Machine-learning estimates, not calculations

[ML-r2SCAN+rVV10] YbIn(100) on a Fe3Al2Si3(001) substrate (remark: this method failed a lab check: work of separation): work of separation W_sep = 2.66 J m⁻²